crystal & symmetry & case & method & remark & result \\
\hline
Cs3Cu2O6 & I4/mmm & (101) surface & ML-r²SCAN & - & work function 3.7 eV \\
Ga15AgTeO16F22 & P-1, no. 2 & (001)-oriented surface & ML-r²SCAN+rVV10 & - & ionization energy 8.0 eV \\
CuMnGaSe3 (copper manganese gallium selenide) & Cm, no. 8 & Ga_Mn & ML-DD-RSH-CAM & further charges may be stable & charge-state transition level (−1/0) referenced to the VBM 2.0 eV \\
Al0.46Te0.39As0.15 glass & - & - & ML-r²SCAN with HSE06's shift & a learned potential made the glass; this method failed a lab check & predicted band gap energy by the Tauc method 1.5 eV \\
Cs2Ni3S4 (cesium nickel sulfide) & P6_3/mmc, no. 194 & Sr_Cs & ML-HSE06 & further charges may be stable & charge-state transition level (0/+1) referenced to the VBM 1.3 eV \\
La(111)/WO3(001) & - & - & ML-r²SCAN+rVV10 with HSE06 band edges & - & electron Schottky barrier 0.0 eV \\
film of WIr on β-Ga2O3(100) & - & - & ML-r²SCAN & - & interface energy per unit area 2.4 J/m^2 \\
Pd-Pt-Au compound PdPt2Au3 & P4/mmm, no. 123 & - & ML-r²SCAN & - & shear modulus G 37 GPa \\